Surrogate-model predictions

Within ML-estimated r²SCAN+rVV10, a Nb4O5(201)/Bi(0001) stack is found to have a work of separation of 0.72 J/m².